Estimated by a model fitted to DFT

lithium tantalate in R3c, No. 161, interstitial indium diffusion, rhombohedral, 3+ charge state; ML-estimated HSE06; migration barrier 2.04 eV
silicon carbide in F-43m, No. 216, interstitial chromium diffusion, 3C, neutral charge state; surrogate HSE06; migration barrier 3.28 eV
zinc sulfide in F-43m, No. 216, interstitial hafnium diffusion, zinc-blende, 1+ charge state; ML-predicted r²SCAN; migration barrier 1.36 eV
C in Fd-3m, Ba migration by the vacancy mechanism, diamond-cubic, on C's site, paired with a vacancy of C, charge +2; surrogate r²SCAN; migration barrier 9.07 eV
cadmium telluride in F-43m, No. 216, interstitial vanadium diffusion, zinc-blende, 3+ charge state; ML-r²SCAN; migration barrier 0.95 eV
zirconia in P42/nmc, No. 137, interstitial tantalum diffusion, tetragonal, 5+ charge state; surrogate r²SCAN; migration barrier 3.01 eV
strontium titanate in I4/mcm, No. 140, vacancy-assisted diffusion of substitutional nitrogen on oxygen sites, tetragonal, 3+ charge state; ML-estimated r²SCAN; migration barrier 1.1 eV
niobium in Im-3m, No. 229, vacancy-assisted diffusion of substitutional potassium on niobium sites, bcc; ML-r²SCAN; migration barrier 1.45 eV